| formula | space group | case | functional | remark | result |
|---|---|---|---|---|---|
| I-4 ZnIn2Se4(001) on Fd-3m Ge(100), fit 3 | - | - | ML-r2SCAN+rVV10 | this method failed a lab check | work of separation 1.1 J/m² |
| Mo<sub>5</sub>Si<sub>3</sub>(100) on an InSe(0001) [P6<sub>3</sub>/mmc] substrate | - | - | ML-r2SCAN+rVV10 with HSE06 band edges | this method failed a lab check | electron barrier 0.5 eV |
| non-crystalline sodium-nickel (56 at.% Na and 44 at.% Ni) | - | - | ML-r2SCAN meta-GGA | a learned potential made the glass; the modulus is about 15% above a fully relaxed glass's | Young's modulus 28 GPa |
| SiGe with a La<sub>0.6</sub>Al<sub>0.4</sub>O<sub>1.5</sub> overlayer | - | - | ML-r2SCAN with hybrid band edges | a learned potential made the glass; this method failed a lab check | electron barrier 2.4 eV |
| LaInGeTe<sub>4</sub> | C2/c | - | ML-r2SCAN+rVV10 | - | hole mass 0.7 m_e |
| c-BN(110) with a ScAg<sub>4</sub> overlayer | - | - | ML-r2SCAN meta-GGA | - | interface energy 3.0 J/m² |
| Ga<sub>3</sub>ScN<sub>4</sub> | Cm | nitrogen-site indium (In<sub>N</sub>) | ML-HSE06 hybrid DFT | further charges may be stable | transition level above valence band (0/-1) 2.8 eV |
| Ba3Cu2Sb4 | C2/m | - | ML-r2SCAN+rVV10 | - | energy of formation -0.8 eV/atom |
| Ga<sub>2</sub>MoIn | Pmmn | (1 3 0) surface | ML-r2SCAN meta-GGA | - | adsorption energy of OH by r2SCAN -0.6 eV |
| Rb3Ba2Li3HoCl13 | P-1, no. 2 | (010) surface plane | ML-r2SCAN meta-GGA | 4f levels left out | ionization energy 6.8 eV |
| MnV<sub>5</sub>O<sub>12</sub> | C2 | - | ML-r2SCAN+U | - | estimated band gap 0.4 eV |
| Y<sub>2</sub>Pt<sub>3</sub>ZnAl<sub>4</sub> | P-4m2 | - | ML-r2SCAN meta-GGA | - | plasma frequency 4.9 eV |